triclinic Mg-Ag-Au compound MgAg$_5$Au$_5$ (space group P$\bar{1}$, No. 2)
functional: ML-r2SCAN meta-GGA
binding energy per atom relative to free atoms (SOC included): 3.26 eV/atom

monoclinic calcium iron phosphide (CaFe$_3$P) (space group C2/m, No. 12)
functional: ML-r2SCAN meta-GGA
binding energy per atom relative to free atoms (SOC included): 4.19 eV/atom

Ti7VSn2P3 (space group Pmmn)
functional: ML-r2SCAN meta-GGA
binding energy per atom relative to free atoms (SOC included): 5.01 eV/atom

tetragonal BaMg$_2$ScAlZn$_5$ (space group P4/mmm, No. 123)
functional: ML-r2SCAN meta-GGA
binding energy per atom relative to free atoms (SOC included): 2.27 eV/atom